Surrogate-model predictions

At the surrogate r2SCAN+rVV10 level, Mo₅Ge₃(101) (I4/mcm) on a silica(101̄0) (P3₂21) substrate (remark: this method failed a lab check: work of separation) shows a work of separation of 2.66 J/m^2.
At the surrogate r2SCAN+rVV10 level, Pd₁₃Te₃(100) (Fd3̄m) on a lanthanum monoselenide (100) (Fm3̄m) substrate shows a work of separation of 2.39 J/m^2.
According to surrogate r2SCAN+rVV10, Pt₂Ge(101̄0) (P6̄2m) on a carbon(110) (Fd3̄m) substrate (remark: this method failed a lab check: work of separation) has a work of separation of 3.79 J/m^2.
According to surrogate r2SCAN+rVV10, a titanium aluminide (101) coating on B-terminated ditungsten boride (001) (remark: this method has passed no lab check, and failed one on pairs that react) has a work of separation of 4.37 J/m^2.
At the surrogate r2SCAN+rVV10 level, AlInP₂(100) (P4̄m2) [zincblende (110)] on a KErS₂(101̄4) (R3̄m) substrate shows a work of separation of 0.73 J/m^2.
According to surrogate r2SCAN+rVV10, Fd-3m ZnGa2O4(111) on Pna21 ZnCl2(110) has a work of separation of 1.46 J/m^2.
According to surrogate r2SCAN+rVV10, Al(001) on In2O3(0001) (corundum structure) (remark: this method failed a lab check: a work of adhesion's change between two substrates) has a work of separation of 2.4 J/m^2.
According to surrogate r2SCAN+rVV10, zinc tin phosphide (101) (I4̄2d) on a germanium(110) (Fd3̄m) substrate has a work of separation of 1.52 J/m^2.
At the surrogate r2SCAN+rVV10 level, Pm-3n Mo3Ga(100) on P4/nmm TaMoN(001) shows a work of separation of 2.34 J/m^2.
At the surrogate r2SCAN+rVV10 level, Pnma GdScO3(100) on Fm-3m Na2O(110) shows a work of separation of 1.48 J/m^2.
According to surrogate r2SCAN+rVV10, calcium tungstate (001) (I4₁/a) on a SrBi₂O₄(100) (C2/m) substrate has a work of separation of 0.3 J/m^2.
At the surrogate r2SCAN+rVV10 level, I4/mmm WSi2(001) on P-3m1 BaMg2P2(0001) (remark: this method failed a lab check: work of separation) shows a work of separation of 1.33 J/m^2.
At the surrogate r2SCAN+rVV10 level, titanium nitride (100) (Fm3̄m) on an iron(II) fluoride (001) (P4₂/mnm) substrate (remark: this method failed a lab check: work of separation) shows a work of separation of 1.49 J/m^2.
According to surrogate r2SCAN+rVV10, ScNi₂(100) (Fd3̄m) on a Pt₂Ge(101̄1) (P6̄2m) substrate has a work of separation of 4.32 J/m^2.
According to surrogate r2SCAN+rVV10, ZrIr₃(100) (Pm3̄m) on a platinum tetrafluoride (110) (Fdd2) substrate (remark: this method failed a lab check: work of separation) has a work of separation of 4.13 J/m^2.
According to surrogate r2SCAN+rVV10, titanium silicon carbide (0001) (P6₃/mmc) on a calcium magnesium nitride (0001) (P3̄m1) substrate (remark: this method failed a lab check: work of separation) has a work of separation of 1.57 J/m^2.
At the surrogate r2SCAN+rVV10 level, P-3m1 Zr5Te6(11-20) on Pm-3n Mo3Ge(100) shows a work of separation of 2.87 J/m^2.
At the surrogate r2SCAN+rVV10 level, P63mc ZnO(11-20) on P2/c NiWO4(120) shows a work of separation of 1.43 J/m^2.
At the surrogate r2SCAN+rVV10 level, beryllium telluride (111)A (F4̄3m) on a magnesium silicide (111) (Fm3̄m) substrate shows a work of separation of 0.94 J/m^2.
At the surrogate r2SCAN+rVV10 level, P63/mcm Hf5Si3(10-10) on P42/mnm IrO2(100) shows a work of separation of 5.91 J/m^2.
According to surrogate r2SCAN+rVV10, P21/c MoO2(100) on P-6m2 MoC(11-20) has a work of separation of 2.98 J/m^2.
According to surrogate r2SCAN+rVV10, thulium(0001) (P6₃/mmc) on an erbium(101̄1) (P6₃/mmc) substrate has a work of separation of 2.39 J/m^2.
At the surrogate r2SCAN+rVV10 level, silver(111) (Fm3̄m) on a TiGa₃(101) (I4/mmm) substrate shows a work of separation of 2.24 J/m^2.
At the surrogate r2SCAN+rVV10 level, yttrium monoselenide (100) (Fm3̄m) on an iridium oxide (101) (P4₂/mnm) substrate shows a work of separation of 3.33 J/m^2.